Estimates, from a fitted model

For each compound: ML-estimated band gap [eV]; ML-estimated T_m [K]; ML-estimated highest phonon frequency [cm-1]; ML-estimated thermal conductivity [W/(m K)]; ML-estimated enthalpy of formation from the elements [eV/atom]
GaP0.2Sb0.8: 0.87 1032 341 7.3 -0.27
Ba3GeSb2Se8: 1.11 1179 276 0.477 -1.17
O0.01C0.99: 4.91 2322 1375 1283 -0.04
K2BaS2O8: 7.61 1161 1137 1.58 -2.32
FeAlP0.3B1.7S6: 2.07 1182 836 2.98 -0.75
AlSiAgSe4: 2.90 1110 441 0.71 -0.68
SmGaO3: 4.94 2025 684 6.1 -3.09
BaCeCuSe3: 1.71 1517 205 0.98 -1.81
SrSnHgSe4: 2.06 1084 248 0.52 -0.90
Cs2ZrBr2Cl4: 4.05 990 316 0.56 -2.20
K3In2Sb0.1As2.9: 0.99 1040 221 1.45 -0.50
Ba0.98Sr0.02RuO3: 0.27 1732 631 1.70 -2.06
Pb0.98S0.02O2: 1.66 1328 698 8.8 -0.96
IrPSe: 1.46 1916 429 16.6 -0.77
Nd1.5Dy0.5O3: 4.67 2483 578 3.16 -3.76
Cu1.92Zn0.98Sn0.18Hf0.765Zr0.085Se4: 1.59 1274 265 1.40 -0.76